Values estimated by a neural network (not calculations):

With ML-DFT (r2SCAN), we obtain for the (110) facet of HfBiSrRbO6 (F-43m) an ionization potential of 6.11 eV. With ML-DFT (r2SCAN), we obtain for the (110) facet of AlLiS2 (I-42d) an ionization potential of 6.65 eV. Calculations on the (130) facet of GdCl3 (Cmcm) with ML-r²SCAN+rVV10 yield an ionization potential of 8.00 eV. With ML-r²SCAN+rVV10, we obtain for the (001) facet of GaSiAsO5 (P21) an ionization potential of 6.98 eV. Calculations on the (011) facet of Cd3K2Tl2O5 (P-1) with ML-DFT (r2SCAN) yield an ionization potential of 4.03 eV. With ML-DFT (r2SCAN), we obtain for the (11-2) facet of MgAg2GeTeS3 (Cm) an ionization potential of 5.68 eV. With ML-r²SCAN+rVV10, we obtain for the (110) surface of Cs2RbTlF6 (Fm-3m) an ionization potential of 7.23 eV. Calculations on the (103) surface of NaZnP (P4/nmm) with ML-DFT (r2SCAN) yield an ionization potential of 3.61 eV. Calculations on the (0001) facet of Rh4Rb2O7 (P-31m) with ML-r²SCAN+rVV10 yield an ionization potential of 1.21 eV. Calculations on the (001) facet of SnSO4 (P21/c) with ML-DFT (r2SCAN) yield an ionization potential of 7.11 eV. With ML-r²SCAN+rVV10, we obtain for the (21-30) surface of Mg3Cd21Te16S8 (P61) an ionization potential of 5.73 eV. With ML-r²SCAN+rVV10, we obtain for the (010) surface of CsNa3S4O12·4H2O (Imm2) an ionization potential of 7.04 eV. Calculations on the (110) facet of Na3SbSe4 (I-43m) with ML-r²SCAN+rVV10 yield an ionization potential of 4.63 eV. With ML-r²SCAN+rVV10, we obtain for the (100) facet of AlInZnTe4 (I-4) an ionization potential of 5.51 eV. Calculations on the (01-12) facet of B2S3 (R-3) with ML-r²SCAN+rVV10 yield an ionization potential of 6.37 eV. Calculations on the (001) facet of Ta3LaN6 (P21/m) with ML-DFT (r2SCAN) yield an ionization potential of 4.61 eV.